Surrogate-model predictions

Hf0.5Zr0.5O2 in hafnia's polar orthorhombic form, with Hf and Zr in alternate (001) planes, W substituting for Hf paired with a C_i interstitial / ML-HSE06 (remark: shallow levels aren't counted) / (-5/-6) level measured from the valence band maximum 5.46 eV
cubic diamond (C), F interstitial beside an Al atom occupying a C site / estimated HSE06 (remark: shallow levels aren't counted) / thermodynamic -1/-2 level above the valence band 3.2 eV
monoclinic ZrO2, Ca on Zr's site next to interstitial Cr / ML-estimated HSE06 (remark: shallow levels aren't counted) / ε(+3/+1) above the valence band maximum 0.58 eV
diamond cubic Si in Fd-3m, Ag in place of one Si atom paired with interstitial Fe / estimated HSE06 (remark: shallow levels aren't counted) / energy of the 0/-1 transition above the valence band top 0.71 eV
2H-MoS2, Sc atom occupying a Mo site paired with Se substituting for S / ML-HSE06 (remark: shallow levels aren't counted) / energy of the -1/-2 transition above the valence band top 0.65 eV
wurtzite GaN, complex of P in place of one Ga atom and a N interstitial / surrogate HSE06 (remark: shallow levels aren't counted) / +3/+2 level, VBM-referenced 0.28 eV
beta-Si3N4 in P63/m, C_Si-S_N pair / ML-HSE06 (remark: shallow levels aren't counted) / transition level above valence band (-1/-3) 4.89 eV
rhombohedral LaAlO3, Zr on La's site next to interstitial Na / surrogate HSE06 (remark: shallow levels aren't counted) / +1/0 thermodynamic level (from VBM) 5.23 eV
monoclinic HfO2, Y on Hf's site next to interstitial N / ML-predicted HSE06 (remark: shallow levels aren't counted) / E(+1/0) − E_VBM 2.21 eV
cubic Sc2O3, C on O's site next to interstitial Na / ML-HSE06 (remark: shallow levels aren't counted) / ε(+3/+1) above the valence band maximum 2.7 eV
zinc-blende InP, Fe atom occupying an In site paired with Mg replacing an In atom / ML-estimated HSE06 (remark: shallow levels aren't counted) / thermodynamic charge transition level (-1/-2) from the valence band 1.03 eV
A-La2O3, nearest-neighbor pair of interstitial copper and zirconium at a lanthanum site / ML-predicted HSE06 (remark: shallow levels aren't counted) / ε(+3/+2) above the valence band maximum 1.84 eV
bixbyite Y2O3, nearest-neighbor pair of a lanthanum atom occupying an yttrium site and indium on the yttrium site / ML-HSE06 (remark: shallow levels aren't counted) / ε(+1/0) above the valence band maximum 0.44 eV
alpha-Al2O3, nearest-neighbor pair of W on the Al site and substitutional B on the Al sublattice / surrogate HSE06 (remark: shallow levels aren't counted) / +1/0 ionization level above the VBM 5.24 eV
crystalline InGaZnO4, with Ga and Zn ordered in rows, Mn_Zn-S_O pair / estimated HSE06 (remark: shallow levels aren't counted) / +3/+2 level, VBM-referenced 0.58 eV
alpha-quartz SiO2 in P3221, Ge on Si's site next to interstitial Cu / ML-HSE06 (remark: shallow levels aren't counted) / ε(+2/+1) − E_V 1.32 eV
bixbyite In2O3, Cu on In's site next to Ga on In's site / ML-estimated HSE06 (remark: shallow levels aren't counted) / +1/0 charge-state transition energy above the VBM 0.6 eV
ZB GaAs, Co atom at an interstitial site beside Ta replacing a Ga atom / ML-predicted HSE06 (remark: shallow levels aren't counted) / location of ε(+3/+2) above the valence band edge 0.21 eV
rutile GeO2, single Mo atom replacing Ge next to interstitial Fe / estimated HSE06 (remark: shallow levels aren't counted) / location of ε(+4/+3) above the valence band edge 1.26 eV
zinc-blende CdTe in F-43m, O_Te-F_i pair / surrogate HSE06 (remark: shallow levels aren't counted) / transition level above valence band (+1/0) 0.25 eV
wurtzite ZnO, substitutional Fe on the Zn site directly beside the In-on-Zn substitution / ML-HSE06 (remark: shallow levels aren't counted) / transition level above valence band (+2/+1) 1.31 eV
beta-Ga2O3 in C2/m, interstitial F next to interstitial vanadium (V, which isn't a vacancy) / estimated HSE06 (remark: shallow levels aren't counted) / (0/1+) donor level above the valence band 3.58 eV
bulk 2H-WS2, cadmium atom occupying a tungsten site paired with an extra, interstitial manganese atom / ML-predicted HSE06 (remark: shallow levels aren't counted) / transition level above valence band (0/-1) 0.59 eV
bulk 2H-WSe2, complex of Cl occupying one Se site and interstitial Cu at nearest-neighbour separation / ML-estimated HSE06 (remark: shallow levels aren't counted) / position of the +1/0 level above the VBM 0.95 eV
cubic BN, Co_i defect in the first coordination shell of substitutional Se on the N site / ML-HSE06 (remark: shallow levels aren't counted) / thermodynamic charge transition level (+1/0) from the valence band 3.97 eV
SiGe, ordered as zinc blende (the real alloy is random), complex of silver on the germanium site and a tin atom occupying a germanium site / ML-HSE06 (remark: shallow levels aren't counted) / transition level above valence band (+1/0) 0.01 eV
4H-SiC, Pt substituting for C next to interstitial C / ML-predicted HSE06 (remark: shallow levels aren't counted) / ε(-1/-2) referenced to the valence band edge 2.83 eV
diamond-cubic Ge in Fd-3m, Ba atom occupying a Ge site next to a P_Ge substitution / ML-estimated HSE06 (remark: shallow levels aren't counted) / transition level above valence band (0/-1) 0.45 eV
cubic BAs in F-43m, complex of Zr replacing a B atom and an extra, interstitial H atom / ML-HSE06 (remark: shallow levels aren't counted) / +2/+1 ionization level above the VBM 0.29 eV
wurtzite AlN, single As atom replacing N as a nearest neighbour of the C interstitial / surrogate HSE06 (remark: shallow levels aren't counted) / ε(+2/+1) above the valence band maximum 1.97 eV
zircon, ZrSiO4, nearest-neighbor pair of a chromium atom at an interstitial site and zinc in place of one zirconium atom / ML-predicted HSE06 (remark: shallow levels aren't counted) / thermodynamic +1/0 level above the valence band 2.68 eV
zinc-blende GaSb in F-43m, Sn atom occupying a Ga site paired with a K atom at an interstitial site / ML-HSE06 (remark: shallow levels aren't counted) / transition level for +2/0 relative to the VBM 0.67 eV